Within ML-r2SCAN+rVV10 with HSE06 band edges, SnO2(100) (P42/mnm) covered by Al(111) (Fm-3m) (remark: this method failed a lab check) is found to have a Schottky barrier height for electrons of -0.54 eV.
Within ML-r2SCAN meta-GGA, NiRh5Ir6 (Immm, #71) is found to have a bulk modulus B0 of 322 GPa.
The (114) surface of UGeSe (I4/mmm) was studied in an ML model of the study of adsorption in HSE06 (starting from r2SCAN's structures), where its F adsorption energy (HSE06) equals -1.64 eV.
The (20-21) surface of YCuAl (P-62m) was studied in ML-r2SCAN meta-GGA, where its surface energy equals 1.43 J/m².